Machine-learning estimates, not calculations

## monoclinic HfO2, nearest-neighbour pair of an interstitial Cu atom and the Co interstitial
ML-HSE06 results
binding energy (positive if they attract) (Co_i(0) + Cu_i(0) → Co_i–Cu_i(0)): 0.69 eV

## α-quartz SiO2 (P3221), interstitial F immediately neighbouring substitutional Nb on the Si site
ML-predicted HSE06 results
remark: shallow levels aren't counted
position of the 0/-1 level above the VBM: 5.81 eV

## monoclinic ZrO2 (P21/c), In substituting for Zr paired with Mg on the Zr site
ML-HSE06 results
energy lowering upon pairing, In_Zr(-1) + Mg_Zr(-2) → In_Zr–Mg_Zr(-3): -0.26 eV

## bulk hexagonal BN, substitutional Na on the B site in the first coordination shell of the V_B defect
surrogate HSE06 results
binding energy (positive if they attract) (Na_B(0) + v_B(-1) → Na_B–v_B(-1)): 4.29 eV

## Ga2O3 (C2/m), interstitial Te atom, q = 0, β-phase
ML-estimated r2SCAN results
migration barrier: 0.43 eV

## alpha-Al2O3 (R-3c), complex of Se replacing an O atom and interstitial Na
ML-predicted HSE06 results
binding energy for E_F pinned at mid-gap: 0.23 eV

## silicon, vacancy-mediated Cr_Si (V_Si partner) carrying total charge -2
ML-estimated r2SCAN results
migration energy: 1.58 eV

## wurtzite GaN, first-neighbour pair formed by Ti substituting for Ga and one Li atom in place of a host Ga atom
ML-estimated HSE06 results
remark: shallow levels aren't counted
ε(0/-1) referenced to the valence band edge: 0.71 eV

## 4H-SiC, one Ga atom in place of a host C atom adjacent to a single Mg atom replacing Si
surrogate HSE06 results
remark: shallow levels aren't counted
+1/0 thermodynamic level (from VBM): 0.73 eV